Output of a DFT surrogate for known or invented materials (not first-principles results):

We ran ML-r2SCAN+rVV10 on amorphous Si0.53Te0.36Ge0.11 (remark: a learned potential made the glass) and found that its mass per unit volume is 4.07 g/cm³.
When amorphous Ga51B32P17 oxide is calculated with ML-r2SCAN+rVV10 (remark: a learned potential made the glass), the mass per unit volume is 3.49 g/cm³.
We ran ML-r2SCAN+rVV10 on amorphous Te0.76Hf0.13Mg0.11Ox (remark: a learned potential made the glass) and found that its mass per unit volume is 5.77 g/cm³.
We ran ML-r2SCAN+rVV10 on amorphous Mg93S7 oxide (remark: a learned potential made the glass) and found that its mass per unit volume is 3.01 g/cm³.